A fitted model's guesses for known or invented materials:

ML-r²SCAN run on Au2 Ir1 La1 P1 in I4mm, tetragonal finished: dip reflectance = 42 %
ML-r²SCAN run on Ir2 Ta1 W1 in Pmma, orthorhombic finished: quasi-static Q_LSPR (−ε1/ε2) at 633 nm = 0.0
ML-r²SCAN run on Nb5 Pd3 Sb6 Zr10 in C2/m, monoclinic finished: resistivity–mean free path product along the worst axis = 53 ×10⁻¹⁶ Ω m²
ML-r2SCAN+rVV10 run on Ca1 K2 P1 in Cmcm, orthorhombic finished: vibrational free energy at 100 K = 17 meV atom⁻¹
ML-r²SCAN run on Al17 Rh2 in R-3m, rhombohedral finished: reflectivity at 650 nm = 74 %
ML-r2SCAN+rVV10 with HSE06 band edges run on tetragonal Mo3B2 (201)/rhombohedral CaPdF6 (12-32) interface (remark: this method failed a lab check) finished: hole injection barrier = 3.5 eV
ML-r²SCAN run on Fe5 Ir2 Ni5 in C2/m, monoclinic finished: reflectivity at 450 nm = 61 %
ML-r²SCAN run on B9 Co1 Nb3 V1 in P6/mmm, hexagonal finished: ε2 at 3 eV excluding the intraband (Drude) term = 13
ML-r²SCAN run on As2 Pd8 Sb1 in C2/m, monoclinic finished: reflectivity at 633 nm = 56 %
ML-r²SCAN run on Ag2O(PO4) in Pnnm finished: predicted dE_g/d ln V = -0.4 eV
ML-r²SCAN run on Be2 Ga1 Rh3 in P63/mmc, hexagonal finished: resistivity–mean free path product along the worst axis = 12 ×10⁻¹⁶ Ω m²
ML-r2SCAN with HSE06 band edges run on HgBeTe2 in I-42d, Hg vacancy, in the growth that favours it most (remark: further charges may be stable) finished: formation energy in the 0 charge state with the Fermi level at the valence band maximum = 1.6 eV